All results below come from a machine-learned surrogate that estimates what the named method would give; none is a calculation or measurement. Some random noise has been added.

The bulk-to-interface transfer energy (dopant energy at the best interface site minus that in the semiconductor) obtained with estimated r2SCAN for interstitial H at the Tl/Si(001) interface (remark: an idealized interface) is -1.2 eV.
Estimated HSE06 | the complex formed when an extra Au atom between lattice sites joins the Be2V complex in germanium | trap binding energy (last interstitial only, all species neutral, positive if trapped) | about 4.8 eV
Method: estimated HSE06; property: pair binding energy (neutral charge states, negative if unbound); structure: the nearest-neighbour pair of a substitutional Ca atom and an interstitial Mn atom in silicon; value: about 2.5 eV.
With the estimated r2SCAN functional, the work of separation (relaxed, with the impurity staying on whichever surface gives the lower energy) for the Cu(001)/TaN-ended ε-Fe2N-type Ta2N(-12-11) junction incorporating 1.1e15 atoms/cm² of C (remark: not checked against measurements) works out to 1.3 J/m2.
Density functional theory with estimated HSE06 puts the defect-pair binding energy (all species neutral, positive for attraction) for one Li atom adsorbed on the sheet and S on the Se sublattice side by side in monolayer WSe2 at 1.0 eV.
For the pair binding energy (neutral charge states, negative if unbound) for rutile SnO2 containing the Te-on-O substitution and a single O interstitial as nearest neighbours, the estimated HSE06 value is 2.7 eV.
Estimated defect-pair binding energy (all species neutral, positive for attraction) for a defect pair in CaF2 (Fm-3m) with As occupying one F site next to the Co interstitial (estimated HSE06): 4.71 eV.
Note that the estimated r2SCAN relaxed separation work (lower of the values for leaving the impurity on the film or on the substrate) for the La(111)/anti-rutile-type Ti2N(101) boundary decorated with 1/3 ML of Cl (remark: not checked against measurements) is 1.5 J/m².
For a defect pair in InGaAs2 with Si occupying one As site next to F at a site normally held by As, we find the estimated HSE06 pair stabilization energy (energy saved by combining two neutral defects into a neutral complex) to be about 0.4 eV.
In the case of vanadium occupying one Ti site as a nearest neighbour of the Nb_Sr substitutional defect in tetragonal SrTiO3, the neutral complex binding energy from estimated HSE06 is 0.7 eV.
If you need the segregation energy (minimum dopant energy over interface sites minus its energy within the semiconductor) for an interstitial Nb atom at the Ti3Cu4 (relaxed from COD 1525233)/Si(001) interface (remark: an idealized interface), estimated r2SCAN gives about -2.5 eV.
